Machine-learning estimates, not calculations

A defect pair of a Pd substitutional and a Pt substitutional in diamond cubic elemental silicon was studied in ML-estimated HSE06, where its binding energy (positive if they attract) (Pd_Si(0) + Pt_Si(+1) → Pd_Si–Pt_Si(+1)) equals 1.1 eV.
Within ML-estimated HSE06, a defect pair of a B substitutional on Ti and a Mo substitutional on Ti in anatase titanium(IV) oxide [No. 141] is found to have a binding energy (positive if they attract) (between neutral defects) of 2.73 eV.
Within ML-HSE06, Sr on Si's site next to interstitial Cr in alpha-quartz SiO2 [P3221] is found to have a binding energy (positive if they attract) (Sr_Si(-2) + Cr_i(+1) → Sr_Si–Cr_i(-1)) of 3.07 eV.
Within surrogate HSE06, a defect pair of F at an interstitial site and vanadium at an interstitial site in diamond-cubic germanium [No. 227] is found to have a binding energy (positive if they attract) (Fermi level at the conduction band's bottom) of 0.68 eV.
Within surrogate HSE06, Ge on In's site next to Nb on Zn's site in InGaZnO4 [P2/m] (an ordered alloy) is found to have a binding energy (positive if they attract) (Ge_In(+1) + Nb_Zn(+3) → Ge_In–Nb_Zn(+4)) of -0.67 eV.
A defect pair of an O substitutional on C and Na at an interstitial site in 4H-carborundum [No. 186] was studied in ML-HSE06, where its binding energy (positive if they attract) (Fermi level at the conduction band's bottom) equals 1.01 eV.
Within surrogate HSE06, a defect pair of a Te substitutional and Li at an interstitial site in diamond (carbon) is found to have a binding energy (positive if they attract) (Te_C(0) + Li_i(+1) → Te_C–Li_i(+1)) of 2.05 eV.
A defect pair of a Zr substitutional on B and Be at an interstitial site in h-boron nitride was studied in estimated HSE06, where its binding energy (positive if they attract) (Zr_B(+1) + Be_i(+2) → Zr_B–Be_i(+3)) equals -0.73 eV.